| Compound | Method | Remark | Conduction band offset (barrier for electrons) [eV] |
|---|---|---|---|
| amorphous Sc0.6Zn0.4O1.3 on Si | ML-r2SCAN with hybrid band edges | a learned potential made the glass; this method failed a lab check | 0.93 |
| amorphous Hf0.7Ge0.3O2 on monolayer WS2 | ML-r2SCAN with hybrid band edges | a learned potential made the glass; this method failed a lab check | 1.45 |
| B0.7Eu0.3O1.5 gate dielectric on single-layer WSe2 | ML-r2SCAN with hybrid band edges | a learned potential made the glass; this method failed a lab check | 1.68 |
| amorphous B0.8Sc0.2O1.5 on monolayer WS2 | ML-r2SCAN with hybrid band edges | a learned potential made the glass; this method failed a lab check | 2.75 |
| In0.8Ti0.2O1.6 gate dielectric on InP | ML-r2SCAN with hybrid band edges | a learned potential made the glass; this method failed a lab check | -0.11 |
| Nb2Ge2O9 gate dielectric on single-layer WS2 | ML-r2SCAN with hybrid band edges | a learned potential made the glass; this method failed a lab check | 0.37 |
| amorphous Ti0.9Nd0.1O1.19N0.51 on monolayer MoS2 | ML-r2SCAN with hybrid band edges | a learned potential made the glass; this method failed a lab check; 4f levels left out | 0.61 |
| amorphous Hf0.6Lu0.4O1.1N0.47 on SiGe3 | ML-r2SCAN with hybrid band edges | a learned potential made the glass; this method failed a lab check | 1.89 |